Estimates for ideal, clean interfaces

| Crystal | Method | Remark | Interfacial work of separation [J/m²] |
|---|---|---|---|
| cubic TiC(100) on top of cubic GeTe(100) | ML-estimated r2SCAN+rVV10 | this method failed a lab check: work of separation | 1.03 |
| NiAl(110)/MgTiO3(0001) | ML-estimated r2SCAN+rVV10 | this method failed a lab check: a work of adhesion's change between two substrates | 0.71 |
| Fd-3m NdPt2(100) on I-4 ZnAl2Se4(001) | ML-estimated r2SCAN+rVV10 | this method failed a lab check: work of separation | 2.01 |
| P63mc PbI2(0001) [4H polytype] on R-3m KHoS2(0001) | ML-estimated r2SCAN+rVV10 | - | 0.18 |
| tetragonal V3B2(100) on top of hexagonal RhTe(10-10) | ML-estimated r2SCAN+rVV10 | - | 3.25 |
| hexagonal Ho(0001) on top of cubic Rb2TeCl6(111) | ML-estimated r2SCAN+rVV10 | this method failed a lab check: work of separation | 1.9 |
| cubic NbN(100) on top of rhombohedral Mo3Te4(10-11) | ML-estimated r2SCAN+rVV10 | - | 1.32 |
| CuAu(101)/CeO2(110) | ML-estimated r2SCAN+rVV10 | this method failed a lab check: a work of adhesion's change between two substrates | 1 |
| cubic Co(100) on top of cubic Cs2TeBr6(111) | ML-estimated r2SCAN+rVV10 | this method failed a lab check: work of separation | 0.9 |
| orthorhombic PtGe(001) on top of orthorhombic La2TiO5(100) | ML-estimated r2SCAN+rVV10 | this method failed a lab check: work of separation | 1.33 |
| cubic ZnS(110) on top of cubic Tm2O3(110) | ML-estimated r2SCAN+rVV10 | - | 1.3 |
| Fm-3m Pd(100) on Pm-3m RuAl(111) | ML-estimated r2SCAN+rVV10 | - | 4.44 |
| cubic Pd3Sn(110) on top of cubic ScAl3(110) | ML-estimated r2SCAN+rVV10 | - | 4.44 |
| Ga(010)/MgCO3(10−14) | ML-estimated r2SCAN+rVV10 | this method failed a lab check: a work of adhesion's change between two substrates | 0.29 |
| cubic HfN(100) on top of rhombohedral NaYS2(0001) | ML-estimated r2SCAN+rVV10 | this method failed a lab check: work of separation | 0.39 |
| W(110) [Im-3m] on top of cubic HfB12(111) | ML-estimated r2SCAN+rVV10 | - | 6.66 |